These calculated values have been blurred a little, so none is exact

## 4H-silicon carbide (space group P63mc), Cl_{C}-Ti_{Si} pair
approximate HSE06 hybrid DFT results
pairing energy (energy cost of separating the pair) for Cl_{C}^{•} + Ti_{Si}^{×} → (Cl_{C}-Ti_{Si})^{•}: 1.6 eV

## wurtzite AlN (space group P63mc), Be on Al's site next to Li on Al's site
approximate HSE06 hybrid DFT results
(0/-) charge transition level above the VBM: 0.89 eV

## tetragonal ZrSiO4 (zirconium silicate) (space group I41/amd), Y_{Zr}-H_{i} pair
approximate HSE06 hybrid DFT results
pairing energy (energy cost of separating the pair) for Y_{Zr}′ + H_{i}′ → (Y_{Zr}-H_{i})′′: -0.12 eV

## cubic calcium fluoride, V_{Ca}-V_{Ca} pair
approximate HSE06 hybrid DFT results
remark: the host may rearrange around v_Ca–v_Ca(-2); v_Ca–v_Ca(-3) may not be converged
(2-/3-) charge transition level above the VBM: 3.08 eV